Machine-learning estimates, not calculations

| formula | space group | system | theory | remark | result |
|---|---|---|---|---|---|
| fluorite CaF2 | - | interstitial H next to interstitial Li | surrogate HSE06 | - | complex binding energy for total charge +2 -0.28 eV |
| cuprite Cu2O | - | Mn occupying one Cu site as a nearest neighbour of substitutional Mn on the Cu site | estimated HSE06 | - | binding energy (positive if they attract) (Fermi level at the conduction band's bottom) 0.46 eV |
| monoclinic ZrO2 | - | complex of niobium replacing a zirconium atom and substitutional tungsten on the zirconium sublattice | surrogate HSE06 | - | binding energy (attraction positive) for Nb_Zr(+1) + W_Zr(+1) → Nb_Zr–W_Zr(+2) -0.06 eV |
| InGaZnO4 | P2/m | Mg on Ga's site next to Y on Ga's site, an ordered alloy | surrogate HSE06 | - | binding energy (attraction positive) for Mg_Ga(-1) + Y_Ga(0) → Mg_Ga–Y_Ga(-1) 0.05 eV |
| HfO2 | Pca21 | vacancy-mediated Cd diffusion, polar orthorhombic, on Hf's site, paired with a vacancy of Hf, charge -6 | ML-estimated r2SCAN | - | kinetic barrier to long-range diffusion 2.36 eV |
| α-Ge | - | Zn on Ge's site next to interstitial Na | ML-HSE06 | - | binding energy (positive if they attract) (between neutral defects) 1.46 eV |
| AlN | P63mc | vacancy-mediated Re_Al (V_Al partner), q = -1, wurtzite | estimated HSE06 | - | migration barrier 3.19 eV |
| rock-salt MgO | - | Sb on Mg's site next to interstitial Co | estimated HSE06 | shallow levels aren't counted | +1/0 charge-state transition energy above the VBM 4.96 eV |
| alpha-BeO | - | F on O's site next to Ga on Be's site | ML-HSE06 | shallow levels aren't counted | transition level below conduction band (0/-2) 1.84 eV |
| zinc-blende ZnS | F-43m | Ge_Zn substitutional defect and Se occupying one S site side by side | estimated HSE06 | shallow levels aren't counted | E(+2/0) − E_VBM 1.64 eV |
| zinc blende CdTe | - | interstitial vanadium diffusion, +2 charge state | surrogate r²SCAN | - | migration barrier 1 eV |
| rutile SnO2 | - | V_Sn defect immediately neighbouring C occupying one O site | ML-HSE06 | - | reaction energy gain for C_O(+2) + v_Sn(-2) → C_O–v_Sn(0) 6.42 eV |